| Compound | Space group | Method | Remark | Result |
|---|---|---|---|---|
| Sr2PtAu3In4 | P-4m2 | ML-DFT-r2SCAN | - | bare plasma frequency ωpl 4.94 eV |
| amorphous Zn65As31In4 oxide | - | ML-r2SCAN+rVV10 | a learned potential made the glass | elastic modulus 79 GPa |